compound  space group  system  theory  remark  result
Ga2La2SrO7  I4/mmm, no. 139  (100) slab  ML-DFT-r2SCAN  -  adsorption energy of O by r2SCAN 1.91 eV
BaSi2As2  P42mc, no. 105  Li_Si  ML-DFT-HSE06  further charges may be stable  transition level above valence band (0/-1) 0.03 eV
HfSi2 in contact with GaSb(001)  -  -  ML-DFT-r2SCAN  -  interface energy 0.61 J/m²
PtIrNi2  Pmmm, no. 47  -  ML-DFT-r2SCAN  -  estimated band gap 0.00 eV
Zr4SiTe5  C2/m  -  ML-r2SCAN+rVV10  -  shear modulus 37.8 GPa
Pd3Ni2Mn  P-3m1, no. 164  -  ML-DFT-r2SCAN  -  formation energy -0.15 eV per atom
Sc5As4Te  P63/mmc, no. 194  -  ML-DFT-PBEsol  -  shear modulus 57 GPa
ThIr2O6  R-3, no. 148  -  ML-r2SCAN+rVV10  -  shear modulus 53 GPa
Sc2RaSe4  Pnma, no. 62  -  ML-DFT-r2SCAN  -  hole mass 0.66 m_e
niobium boron oxide glass (B/(Nb+B) = 0.04)  -  -  ML-r2SCAN+rVV10  a learned potential made the glass  formation energy -2.82 eV/atom
W2Na2S7  C2/c, no. 15  -  ML-r2SCANh  -  static dielectric constant 7.1
Sn5As3  Ccce  -  ML-r2SCAN, quasi-harmonic to first order  -  mean linear thermal expansion at 300 K by r2SCAN 16.2 10⁻⁶/K
monolayer SnSe in contact with Fe(110)  -  -  ML-r2SCAN+rVV10 with HSE06 band edges  this method failed a lab check  electron barrier 0.76 eV
monolayer PbI2 in contact with Cu(100)  -  -  ML-r2SCAN+rVV10  -  unrelaxed work of separation 0.48 J/m²
C8H8Cu3I3N6S  P-1, no. 2  -  ML-r2SCAN+rVV10  -  mean electron effective mass 6.1 electron masses
V3Ir/a-SiO2 gate stack  -  -  ML-DFT-r2SCAN  a learned potential made the glass  unrelaxed work of separation 1.99 J/m²